* LiF(100) (Fm-3m) on HoNiSb(110) (F-43m): ML-r2SCAN+rVV10 with HSE06 band edges (remark: 4f levels left out) valence band step from HoNiSb to LiF -7.0 eV
* Zn7Mn3V3O13 (space group R3, no. 146): ML-r²SCAN shear modulus μ 47 GPa
* HfO2 (space group P4_2/mnm, no. 136), oxygen vacancy defect, optimal growth conditions for forming the defect: ML-r2SCAN with HSE06 band edges (remark: further charges may be stable) E_form (EF at midgap) -0.4 eV
* CaMg2Sb2(0001) (P-3m1) on InAs(110) (F-43m): ML-r2SCAN+rVV10 (remark: this method failed a lab check) work of separation 0.7 J m⁻²
* Ge/Zn0.5625Cd0.4375S0.6875Se0.3125 heterojunction (substrate: Si0.5Ge0.5(001)): ML-HSE06 with spin–orbit coupling (remark: this method failed a lab check) valence band step from Zn0.5625Cd0.4375S0.6875Se0.3125 to Ge 1.8 eV
* Sb(TeO3)I (space group P2_1/c, no. 14): ML-r2SCAN+rVV10 conduction-band effective mass 1.0 mₑ
* Li18Ta17ReO36 (space group Cmce), (100) surface, from the bulk band edges: ML-r2SCAN+U ionization potential (IP) 2.5 eV
* amorphous Sb60Se17Ga16Si7: ML-HSE (remark: a learned potential made the glass) estimated band gap excluding tail states 1.4 eV
* amorphous SiO2-Y2O3-Al2O3 (molar ratio 73.4:20.3:6.3): an ML model of a learned potential mass per unit volume 3.3 g/cm^3
* Rh2H3 (space group R-3c, no. 167), H–Rh antisite pair, charge: 0: ML-r²SCAN defect formation energy E_form of a closely spaced antisite pair 2.4 eV
* (001)-oriented Al4Fe2Sn9 surface (space group P-4c2, no. 116): ML-r2SCAN+rVV10 specific surface energy 0.8 J m⁻²
* Ag2ZnO4 (space group I4_1/a, no. 88): ML-r²SCAN formation energy from the elements -0.5 eV per atom
* SrY2Ge2 (space group I4/mmm, no. 139), neutral strontium vacancy defect, Sr-rich regime: ML-r²SCAN ΔEf 2.3 eV
* amorphous Hf38Sb28S21Te13: ML-r2SCAN+rVV10 (remark: a learned potential made the glass) density (d) 8.5 g/cm^3
* Cs3OCl (space group Pm-3m): ML-r2SCAN and r2SCAN+rVV10 optical dielectric constant 3.1
* Si0.96875Sn0.03125/Si0.15625Ge0.84375 on Si0.25Ge0.75(001): ML-HSE06 with spin–orbit coupling (remark: this method failed a lab check) valence band step from Si0.15625Ge0.84375 to Si0.96875Sn0.03125 -0.4 eV